Estimated by a model fitted to DFT

| Compound | Space group | Case | Theory | Result |
|---|---|---|---|---|
| zinc-blende ZnSe | F-43m | Fe on Zn's site next to K on Zn's site | surrogate HSE06 | binding energy of the complex ((Fe_Zn–K_Zn)[-1] formed from Fe_Zn[0] + K_Zn[-1], energy released on pairing) 0.09 eV |
| hexagonal gallium mononitride | - | Ni–Ga defect pair (Niᵢ–Gaᵢ) | ML-HSE06 | binding energy of the complex (Fermi level in the middle of the gap, energy released on pairing) 0.24 eV |